- Rh$_5$AgZn$_6$ (Immm, #71): ML-DFT-r2SCAN plasma frequency 5.22 eV
- Ba$_2$Ni$_6$ZnBi (C2/m, #12): ML-DFT-r2SCAN plasma frequency 2.05 eV
- In$_7$SbTe$_8$PdAu$_{14}$ (P4/mmm, #123): ML-DFT-r2SCAN plasma frequency 4.48 eV
- Ti$_6$Ga$_2$C (P-62m, #189): ML-DFT-r2SCAN plasma frequency 2.83 eV
- Sr2Rh3ZnSn4 (Pmn21): ML-DFT-r2SCAN plasma frequency 3.87 eV
- Sr8MgZn3Co3IrN4 (C2/c): ML-DFT-r2SCAN plasma frequency 1.59 eV
- BaMg7Al5 (Imm2): ML-DFT-r2SCAN plasma frequency 4.64 eV
- Pt3In3S8 (R-3m): ML-DFT-r2SCAN plasma frequency 2.07 eV
- Ir$_2$TiIn (I4/mmm, #139): ML-DFT-r2SCAN plasma frequency 4.72 eV
- LaNiRhSn2 (P4/nmm): ML-DFT-r2SCAN plasma frequency 3.78 eV
- HfVPt$_6$ (P4/mmm, #123): ML-DFT-r2SCAN plasma frequency 3.17 eV
- La$_3$Ga$_{12}$Co$_5$Cu$_{16}$ (P2/m, #10): ML-DFT-r2SCAN plasma frequency 2.61 eV
- ordered CaGe$_2$Ga$_{1.5}$Al$_{0.5}$ (P-4m2, #115): ML-DFT-r2SCAN plasma frequency 5.29 eV
- V2Ni5SnAs3 (Immm): ML-DFT-r2SCAN plasma frequency 1.96 eV
- ThCo2P2 (P4/nmm): ML-DFT-r2SCAN plasma frequency 3.29 eV
- Zr$_3$Ru$_4$Sb (R-3m, #166): ML-DFT-r2SCAN plasma frequency 2.52 eV
- YZr$_3$ReIr$_8$ (R3m, #160): ML-DFT-r2SCAN plasma frequency 2.53 eV
- TiPtGa$_5$ (P4/mmm, #123): ML-DFT-r2SCAN plasma frequency 5.03 eV
- FrOs$_2$O$_6$ (Fd-3m, #227): ML-DFT-r2SCAN plasma frequency 1.76 eV
- YCoFeGa2 (I-4m2): ML-DFT-r2SCAN plasma frequency 2.51 eV
- ScMnCu$_4$ (P3m1, #156): ML-DFT-r2SCAN plasma frequency 3.93 eV
- La$_2$Fe$_3$Ga$_5$ (Ibam, #72): ML-DFT-r2SCAN plasma frequency 1.73 eV
- Sb$_4$Se$_3$ (I-43d, #220): ML-r2SCAN+rVV10 plasma frequency 0.96 eV
- Mn$_8$GaC$_4$ (I4/m, #87): ML-DFT-r2SCAN plasma frequency 2.08 eV
- PdMg2Au2Sn2 (R-3m): ML-DFT-r2SCAN plasma frequency 6.40 eV
- Er$_4$Ni$_3$O$_{10}$ (P2$_1$/c, #14): ML-r2SCAN+U plasma frequency 1.30 eV
- Sm3Y2Pt2Pb (Cmcm): ML-DFT-r2SCAN plasma frequency 2.17 eV
- TiAg5Hg (P4/mmm): ML-DFT-r2SCAN plasma frequency 3.94 eV
- LaAgIn$_2$ (Cmcm, #63): ML-DFT-r2SCAN plasma frequency 3.26 eV
- MgGa$_6$Sn (Amm2, #38): ML-DFT-r2SCAN plasma frequency 8.68 eV
- Sr$_8$ZnGa$_5$Ni$_4$Au (P1, #1): ML-DFT-r2SCAN plasma frequency 2.23 eV
- Zr2In9 (P-3m1): ML-DFT-r2SCAN plasma frequency 4.26 eV